Machine-learning estimates, not calculations

{"formula": "HfZrO4", "sg": "Pc", "case": "Se at an O site beside a Cd atom occupying a Zr site, an ordered alloy", "xc": "surrogate HSE06", "remark": "shallow levels aren't counted", "0/-2 thermodynamic level below the CBM [eV]": 3.26}
{"formula": "zinc-blende ZnS", "case": "substitutional sodium on the zinc sublattice paired with a fluorine atom at an interstitial site", "xc": "ML-HSE06", "binding energy evaluated at the conduction band's bottom [eV]": 0}
{"formula": "4H-SiC", "sg": "P63mc", "case": "Ge at a site normally held by Si as a nearest neighbour of a single Ni interstitial", "xc": "estimated HSE06", "binding energy of the complex formed via Ge_Si(0) + Ni_i(+1) → Ge_Si–Ni_i(+1) [eV]": 0.02}
{"formula": "cuprite Cu2O", "case": "N_O-Mn_i complex", "xc": "estimated HSE06", "energy released by the reaction N_O(-1) + Mn_i(+2) → N_O–Mn_i(+1) [eV]": 1.79}
{"formula": "m-ZrO2", "case": "Ni on the Zr sublattice with the Fe-on-Zr substitution as its nearest neighbour", "xc": "estimated HSE06", "fixed-charge binding energy for Fe_Zr(-1) + Ni_Zr(0) → Fe_Zr–Ni_Zr(-1) [eV]": 0.33}
{"formula": "wurtzite GaN", "case": "complex of Hf replacing a Ga atom and a Sn_Ga substitution", "xc": "estimated HSE06", "binding energy (positive if they attract) (Hf_Ga(+1) + Sn_Ga(+1) + e⁻ → Hf_Ga–Sn_Ga(+1)) [eV]": -0.33}
{"formula": "α-quartz SiO2", "case": "B_Si substitutional defect paired with interstitial Cu at nearest-neighbour distance", "xc": "surrogate HSE06", "complex binding energy for total charge 0 [eV]": 1.67}
{"formula": "monoclinic HfO2", "sg": "P21/c", "case": "Lu occupying one Hf site next to the Br-on-O substitution", "xc": "estimated HSE06", "remark": "shallow levels aren't counted", "position of the +2/0 level above the VBM [eV]": 1.08}
{"formula": "YOF", "case": "Ti(i) in charge state 0, rhombohedral", "xc": "ML-estimated r2SCAN", "diffusion barrier [eV]": 1.66}
{"formula": "argutite (GeO2)", "case": "complex of a single C atom replacing O and the V_O defect at nearest-neighbour separation", "xc": "estimated HSE06", "fixed-charge binding energy for C_O(0) + v_O(+2) → C_O–v_O(+2) [eV]": 0.94}
{"formula": "c-Si", "case": "1NN complex of an extra Fe atom between lattice sites with interstitial Si", "xc": "ML-HSE06", "defect-pair binding energy for Fe_i(+1) + Si_i(0) → Fe_i–Si_i(+1) [eV]": 1.25}
{"formula": "alpha-Al2O3", "sg": "R-3c", "case": "nearest-neighbor pair of a N_i interstitial and a P atom occupying an Al site", "xc": "ML-HSE06", "remark": "shallow levels aren't counted", "position of the -1/-3 level above the VBM [eV]": 6.61}
{"formula": "BN", "sg": "F-43m", "case": "substitutional Ga on the B site with one C atom in place of a host B atom as its nearest neighbour", "xc": "surrogate HSE06", "binding energy for all-neutral constituents [eV]": 0.59}
{"formula": "β-Si3N4", "case": "C at a site normally held by Si immediately neighbouring Sn at a site normally held by Si", "xc": "surrogate HSE06", "binding energy (positive if they attract) (C_Si(-2) + Sn_Si(-2) → C_Si–Sn_Si(-4)) [eV]": -0.02}
{"formula": "rutile (TiO2)", "case": "single S atom replacing O adjacent to Si on the Ti sublattice", "xc": "surrogate HSE06", "remark": "shallow levels aren't counted", "thermodynamic +4/+2 level above the valence band [eV]": 1.44}
{"formula": "rutile SnO2", "case": "F on O's site next to La on Sn's site", "xc": "estimated HSE06", "binding energy with pair and constituents neutral [eV]": 3.02}
{"formula": "SiGe, ordered as zinc blende (the real alloy is random)", "case": "Sb_Si-Na_i complex", "xc": "ML-HSE06", "fixed-charge binding energy for Sb_Si(+1) + Na_i(+1) + 2 e⁻ → Sb_Si–Na_i(0) [eV]": 0.1}
{"formula": "Ga2O3", "case": "As in interstitial configuration in charge state -1, β-phase", "xc": "ML-HSE06", "migration enthalpy [eV]": 0.44}
{"formula": "diamond", "case": "Fe_i interstitial beside W in place of one C atom", "xc": "surrogate HSE06", "energy gain upon W_C(0) + Fe_i(+1) → W_C–Fe_i(+1) [eV]": 2.07}
{"formula": "bulk 2H-MoS2", "case": "nearest-neighbour configuration of Ti substituting for Mo and Li substituting for Mo", "xc": "ML-estimated HSE06", "fixed-charge binding energy for Li_Mo(-1) + Ti_Mo(-2) → Li_Mo–Ti_Mo(-3) [eV]": -0.13}
{"formula": "AlAs", "sg": "F-43m", "case": "substitutional La on the Al sublattice diffusing with a Al vacancy [-3], zinc-blende", "xc": "ML-predicted r2SCAN", "rate-limiting migration barrier [eV]": 2.3}
{"formula": "bixbyite In2O3", "case": "Ge on In's site next to interstitial Cl", "xc": "ML-estimated HSE06", "binding energy for E_F pinned at the conduction band's bottom [eV]": -0.14}
{"formula": "zinc-blende InP", "sg": "F-43m", "case": "Ga_P substitutional defect with the V_In defect as its nearest neighbour", "xc": "ML-predicted HSE06", "pair binding energy at total charge +1 [eV]": 3.31}
{"formula": "CuAu-I ordered InGaAs2", "case": "complex of a Fe_Ga substitution and strontium on the indium site, an ordered alloy", "xc": "ML-estimated HSE06", "remark": "shallow levels aren't counted", "transition level above valence band (0/-1) [eV]": 0.15}
{"formula": "zinc-blende GaP", "case": "complex of the Fe_i defect and one Sn atom in place of a host Ga atom at nearest-neighbour separation", "xc": "ML-HSE06", "binding energy (positive if they attract) (between neutral defects) [eV]": 0.02}
{"formula": "tungstenite (WS2)", "sg": "P63/mmc", "case": "C interstitial and interstitial F side by side", "xc": "surrogate HSE06", "binding energy (positive if they attract) (C_i(+1) + F_i(-1) → C_i–F_i(0)) [eV]": 1.14}
{"formula": "GaAs", "sg": "F-43m", "case": "interstitial Ta diffusion, zinc-blende, charge +2", "xc": "ML-predicted r2SCAN", "long-range migration barrier [eV]": 1.89}
{"formula": "bixbyite Y2O3", "case": "nearest-neighbour configuration of the Zr_Y substitutional defect and substitutional Se on the O site", "xc": "estimated HSE06", "remark": "shallow levels aren't counted", "0/-1 charge-state transition energy above the VBM [eV]": 5.13}
{"formula": "diamond-cubic Ge", "sg": "Fd-3m", "case": "nearest-neighbor pair of a Se atom occupying a Ge site and Fe at a Ge site", "xc": "surrogate HSE06", "remark": "shallow levels aren't counted", "+2/+1 thermodynamic level (from VBM) [eV]": 0.73}
{"formula": "bixbyite Sc2O3", "case": "substitutional Sr on the Sc sublattice beside Ag in place of one Sc atom", "xc": "ML-predicted HSE06", "neutral binding energy [eV]": 0.89}
{"formula": "wurtzite AlN", "sg": "P63mc", "case": "complex of a Mn atom occupying an Al site and interstitial N", "xc": "ML-estimated HSE06", "remark": "shallow levels aren't counted", "ε(+1/0) − E_V [eV]": 1.63}
{"formula": "zircon-type HfSiO4", "case": "substitutional Si on the Hf site as a nearest neighbour of Ge substituting for Hf", "xc": "estimated HSE06", "remark": "shallow levels aren't counted", "ε(-3/-4) above the valence band maximum [eV]": 6.01}